Estimated by a model fitted to DFT

According to ML-estimated r2SCAN+rVV10, Pnnm Pd2B(110) on F-43m YPtSb(110) (remark: this method failed a lab check: work of separation) has a work of separation W_sep of 2.2 J/m².
At the ML-estimated r2SCAN+rVV10 level, Be(0001) on V-ended V2AlC(0001) (211 MAX structure) (remark: this method has passed no lab check, and failed one on pairs that react) shows a work of separation W_sep of 4.7 J/m².
According to ML-estimated r2SCAN+rVV10, a film of Cr(110) on SrSnO3(010) (remark: this method failed a lab check: work of separation) has a work of separation W_sep of 3.5 J/m².
At the ML-estimated r2SCAN+rVV10 level, a film of NbIr(101) on ErAs(100) shows a work of separation W_sep of 2.5 J/m².
According to ML-estimated r2SCAN+rVV10, F-43m CuI(100) on Pm-3m CsBr(100) has a work of separation W_sep of 0.6 J/m².
According to ML-estimated r2SCAN+rVV10, a film of Hf(10-11) on Li2PdO2(001) (remark: this method failed a lab check: work of separation) has a work of separation W_sep of 4 J/m².
At the ML-estimated r2SCAN+rVV10 level, a film of GeAsSe(001) on PrN(100) shows a work of separation W_sep of 0.5 J/m².
At the ML-estimated r2SCAN+rVV10 level, a film of Cr3C(010) on TiSe2(0001) shows a work of separation W_sep of 2.4 J/m².
At the ML-estimated r2SCAN+rVV10 level, a film of AlB2-type YSi2(10-11) on Hf5Ge3(0001) shows a work of separation W_sep of 2.8 J/m².
At the ML-estimated r2SCAN+rVV10 level, a film of LiGa(110) on YB12(110) shows a work of separation W_sep of 2.5 J/m².
At the ML-estimated r2SCAN+rVV10 level, a film of Ir(111) on Sr(0001) shows a work of separation W_sep of 3 J/m².
According to ML-estimated r2SCAN+rVV10, a film of PtS(110) on KMnF3(111) has a work of separation W_sep of 0.9 J/m².
At the ML-estimated r2SCAN+rVV10 level, Pm-3m VIr3(110) on P-421c Pd4S(110) shows a work of separation W_sep of 5.2 J/m².
At the ML-estimated r2SCAN+rVV10 level, a film of Au(100) on YSb(100) shows a work of separation W_sep of 1.8 J/m².
According to ML-estimated r2SCAN+rVV10, a film of CuScO2(11-20) on TlCl(110) has a work of separation W_sep of 1 J/m².
According to ML-estimated r2SCAN+rVV10, a film of BaMoO3(100) on Ag2ZnSnS4(110) (remark: this method failed a lab check: work of separation) has a work of separation W_sep of 1.3 J/m².
At the ML-estimated r2SCAN+rVV10 level, a film of AlTi4N3(0001) on CuAu(110) shows a work of separation W_sep of 4.4 J/m².
At the ML-estimated r2SCAN+rVV10 level, a film of HfSiS(001) on Y3Ge5(011) shows a work of separation W_sep of 0.8 J/m².
At the ML-estimated r2SCAN+rVV10 level, a film of Ni(111) on NbGa3(101) shows a work of separation W_sep of 3.6 J/m².
At the ML-estimated r2SCAN+rVV10 level, Zr(0001) on top of LiAlO2(100) (γ-LiAlO2 type) (remark: this method failed a lab check: a work of adhesion's change between two substrates) shows a work of separation W_sep of 1 J/m².
According to ML-estimated r2SCAN+rVV10, a film of hexagonal BN(0001) on SrAu2O4(110) has a work of separation W_sep of 0.3 J/m².
At the ML-estimated r2SCAN+rVV10 level, Cmcm AgCuS(010) on I-42m Ag2ZnSnS4(001) shows a work of separation W_sep of 0.4 J/m².
According to ML-estimated r2SCAN+rVV10, Ga(010) on top of Mo-terminated MoB2(0001) (rhombohedral MoB2 type) (remark: this method has passed no lab check, and failed one on pairs that react) has a work of separation W_sep of 3.8 J/m².
At the ML-estimated r2SCAN+rVV10 level, La(111) on top of NbN(110) (rock salt type) (remark: this method has passed no lab check, and failed one on pairs that react) shows a work of separation W_sep of 3.3 J/m².
At the ML-estimated r2SCAN+rVV10 level, a film of WTe2(001) on Ru(0001) shows a work of separation W_sep of 1.7 J/m².
At the ML-estimated r2SCAN+rVV10 level, a film of Ba3SnO(100) on KNdS2(10-14) (remark: this method failed a lab check: work of separation) shows a work of separation W_sep of 0.8 J/m².
According to ML-estimated r2SCAN+rVV10, Pm-3m HoHg(100) on Cmcm ZrSi2(010) has a work of separation W_sep of 3.7 J/m².
According to ML-estimated r2SCAN+rVV10, a film of V2C(111) on Pt(111) has a work of separation W_sep of 5.1 J/m².
At the ML-estimated r2SCAN+rVV10 level, Sb(0001) on TiSi2(111) (C49 structure) (remark: this method has passed no lab check, and failed one on pairs that react) shows a work of separation W_sep of 0.8 J/m².
At the ML-estimated r2SCAN+rVV10 level, a film of Nb3B2(110) on IrO2(100) shows a work of separation W_sep of 5.7 J/m².
According to ML-estimated r2SCAN+rVV10, Fm-3m NiSi2(111) on Pnma SrZnO2(001) (remark: this method failed a lab check: work of separation) has a work of separation W_sep of 1.8 J/m².
According to ML-estimated r2SCAN+rVV10, a film of CaTe(100) on Pb3O4(110) has a work of separation W_sep of 0.5 J/m².